These calculated values have been blurred a little, so none is exact

approximate HSE06 gives N on O's site next to Ta on Hf's site in monoclinic HfO2 a binding energy with the Fermi level at mid-gap of 0.25 eV.